Within ML-r²SCAN+U, orthorhombic C₃H₇MnNO₆ in Pna2₁, #33 is found to have an effective mass of electrons of 8.6 m_0.
Within ML-r²SCAN, orthorhombic Fe₂PbRh₅ (100) in Pbam, #55 is found to have an E_surf of 1.72 J m-2.
the In₀.₀₆₂₅Al₀.₅₆₂₅Ga₀.₃₇₅As/Al₀.₂₅Ga₀.₇₅As₀.₃₇₅P₀.₆₂₅ heterojunction, coherently strained to (110)-oriented GaAs was studied in ML-HSE06 with spin–orbit coupling (remark: this method failed a lab check), where its band offset CBM(second layer) − CBM(first layer) equals -0.07 eV.
Rh3B2 in Pmn21 was studied in ML-r²SCAN, where its predicted VBM–CBM gap equals 0.00 eV.
FeNi6Sn in P-6m2 was studied in ML-r²SCAN, where its predicted VBM–CBM gap equals 0.00 eV.
Within ML-r²SCAN, monoclinic Au₂F₆La (010) in C2/m, #12 is found to have a work function φ of 6.03 eV.
K2Tl2GeP2S9 in P21 was studied in ML-r²SCAN+rVV10, where its effective mass of electrons equals 1.31 m_0.
orthorhombic AsCo₄N₂ in Cmcm, #63 was studied in ML-r²SCAN, where its heat of formation equals 0.08 eV atom⁻¹.
rhombohedral CdSTeZn in R3m, #160 was studied in ML-r²SCAN+rVV10, where its Tr(κ_L)/3 of the isotopically pure material at 300 K (BTE, r2SCAN functional) equals 7.7 W/m·K.
Within ML-r²SCAN+rVV10 with HSE06 band edges, orthorhombic AlGaN₂(100) [wurtzite (11-20)] on a monoclinic ZnWO₄(110) substrate, fit 2 is found to have a band offset VBM(film) − VBM(substrate) of 1.50 eV.
Within ML-r²SCAN and PBEsol+U, Gd2SiO5 in C2/c is found to have a static dielectric constant κ of 12.7.
Si₀.₈₉Y₀.₁₁OxNy glass (N/(N+O) = 0.31) was studied in ML-r²SCAN+rVV10 (remark: a learned potential made the glass), where its formation energy per atom equals -2.39 eV atom⁻¹.
Within ML-r²SCAN, KCoSb in P4/nmm is found to have a shear modulus G of 11.2 GPa.
rhombohedral Cl₆KNa₂Ta in R3, #146 was studied in ML-HSE06, where its predicted VBM–CBM gap equals 1.87 eV.
Within ML-r²SCAN, Ge solute in Ni at 400 K is found to have a grain boundary segregation free energy of -0.39 eV.
Zn2Cd2Pd3Pb3O16 in P213 was studied in ML-r²SCAN+U, where its shear modulus G equals 50 GPa.